# Surrogate-model predictions for materials that may not exist

| crystal | space group | theory | remark | result |
|---|---|---|---|---|
| monoclinic HfCu$_{2}$Li$_{2}$Se$_{4}$ | C2/m | ML-HSE06 hybrid DFT | - | predicted lowest direct bandgap 0.8 eV |
| cubic Ir$_{3}$Nb$_{3}$N | Fd$\bar{3}$m | ML-r2SCAN meta-GGA | - | elastic stiffness C44 125 GPa |
| Cu5Zn | C2/m | ML-r2SCAN meta-GGA | - | ρ × λ (best axis) 6.8 ×10⁻¹⁶ Ω m² |
| In5Pd3Zn2 | Cmcm | ML-r2SCAN meta-GGA | - | elastic stiffness C66 33 GPa |
| Au (001) on Sc-ended ScB$_{2}$ (0001) | - | ML-r2SCAN+rVV10 | this method failed a lab check | equilibrium wetting angle θ$_{eq}$ 0 degrees |
| tetragonal Co$_{2}$Ba$_{3}$O$_{5}$F$_{2}$ | I4/mmm | ML-r2SCAN meta-GGA | - | n-type DOS effective mass 10 m_e |
| cubic Cr$_{9}$Al$_{4}$Mn$_{3}$N$_{4}$ | Pm$\bar{3}$m | ML-r2SCAN meta-GGA | - | energy of cohesion 4.1 eV/atom |
| monoclinic Si$_{3}$Ge$_{2}$Bi$_{5}$Sb$_{4}$ | P2/c | ML-rev-vdW-DF2 | - | ρ 6.9 g cm⁻³ |